Estimates, from a fitted model

For each compound: ML-estimated transverse sound velocity [mm/μs]; ML-estimated average volume per atom [Å³ per atom]; ML-estimated isotropic shear modulus [GPa]; ML-estimated bulk modulus [GPa]; ML-estimated Debye temperature [K]
Ru2MoN12 is 2.6 13.40 24.7 43.6 340
GaAs0.49P0.51 is 3.2 21.4 51 80 390
YMn1.95Pd0.05Si2 is 3.8 15.98 75 110 470
K0.92Cs0.08AuBr4 is 1.0 32.7 5.1 12.3 110
Zr0.8P0.2 (P6_3/mmc) is 3.1 20.4 63 120 310
Co23Ir6 is 2.9 11.89 98 211 390